Estimates for ideal, clean interfaces

Within ML-predicted r2SCAN+rVV10, Rb2TeCl6(100) on KCl(100) is found to have a work of separation of 0.17 J/m². Within ML-predicted r2SCAN+rVV10, Hf(0001) deposited on Ta2O5(111) (remark: this method failed a lab check: a work of adhesion's change between two substrates) is found to have a work of separation of 2.77 J/m².